Surrogate-model predictions

Q: What does ML-estimated r²SCAN+rVV10 give for a film of Ti2AlC(0001) on NiSi3P4(102) (remark: this method failed a lab check: work of separation)?
A: The work of separation is 3.71 J/m^2.